Surrogate-model predictions

Formula, Space group, Case, Theory, Remark, Result
"Hf0.5Zr0.5O2 in hafnia's polar orthorhombic form, with Hf and Zr in alternate (001) planes", -, complex of the Y_Hf substitutional defect and substitutional Zr on the O site at nearest-neighbour separation, ML-estimated HSE06, shallow levels aren't counted, distance of the 0/-1 level below the conduction band 1.64 eV
diamond cubic Si, -, complex of Bi at a Si site and a Co_i interstitial, ML-estimated HSE06, shallow levels aren't counted, transition level below conduction band (+2/+1) 0.43 eV
α-quartz GeO2, P3121, complex of a beryllium atom at an interstitial site and interstitial sodium, ML-predicted HSE06, shallow levels aren't counted, E_C − ε(+3/+1) 2.36 eV
wurtzite GaN, P63mc, Se on N's site next to W on Ga's site, ML-HSE06, shallow levels aren't counted, depth of the +1/0 level below the CBM 0.06 eV
"zircon, ZrSiO4", -, N on the O site paired with a Ni atom occupying a Zr site, ML-estimated HSE06, shallow levels aren't counted, +5/+4 thermodynamic level below the CBM 6.31 eV
diamond-cubic Ge, Fd-3m, complex of As at a site normally held by Ge and one Te atom in place of a host Ge atom at nearest-neighbour separation, estimated HSE06, shallow levels aren't counted, energy of the +2/+1 transition below the conduction band bottom 0.54 eV
2H-WSe2, P63/mmc, 1NN complex of B at a site normally held by W with one Mo atom in place of a host W atom, ML-estimated HSE06, shallow levels aren't counted, depth of the -2/-3 level below the CBM 0.25 eV
BN, F-43m, vacancy on the B sublattice directly beside one Mg atom in place of a host B atom, ML-HSE06, shallow levels aren't counted, +1/0 level below the conduction band minimum 5.43 eV
α-quartz SiO2, -, first-neighbour pair formed by substitutional Al on the Si site and Na occupying one Si site, surrogate HSE06, shallow levels aren't counted, transition level below conduction band (-1/-2) 4.84 eV
beta-Si3N4, -, nearest-neighbor pair of Ti at a Si site and S in place of one N atom, ML-estimated HSE06, shallow levels aren't counted, E_C − ε(-2/-3) 0.05 eV
zinc-blende ZnTe, -, C on Te's site next to Mo on Zn's site, ML-HSE06, shallow levels aren't counted, depth of the -1/-2 level below the CBM 0.81 eV
orthorhombic Si2N2O, -, Nb occupying one Si site and Be at an interstitial site on neighbouring sites, ML-HSE06, shallow levels aren't counted, +2/+1 thermodynamic level below the CBM 4.29 eV
bixbyite In2O3, Ia-3, La on In's site next to N on O's site, ML-estimated HSE06, shallow levels aren't counted, distance of the +1/0 level below the conduction band 0.79 eV
polar orthorhombic HfO2, -, first-neighbour pair formed by Sc on the Hf sublattice and one Li atom in an interstitial position, estimated HSE06, shallow levels aren't counted, distance of the +1/0 level below the conduction band 5.57 eV
4H-SiC, -, Mg_Si-Ta_C complex, ML-HSE06, shallow levels aren't counted, transition level below conduction band (0/-1) 1.57 eV